# Neural-network predictions

At the ML-HSE06 with spin–orbit coupling level, Si0.25Ge0.75/In0.5Al0.3125Ga0.1875N on Si0.5Ge0.5(001) (remark: this method failed a lab check) shows an electron barrier from the first layer into the second of -0.52 eV. At the ML model of the study of a defect (r²SCAN, against HSE06's band edges) level, interstitial F in AlTaO4 in I41md (remark: further charges may be stable) shows a defect's formation energy in mid-gap, under the growth that favours it of 3.29 eV. At the ML-r²SCAN+rVV10 level, HfPdSn (100) (F4̄3m) on top of NdSF (001) (P4/nmm) (remark: this method failed a lab check) shows a work of separation of 1.22 J/m². According to ML-r2SCAN, orthorhombic LuScAl₂O₆ in Pmc2₁ (at T = 300 K) has an isotopically pure lattice thermal conductivity of 7.3 W/(m K).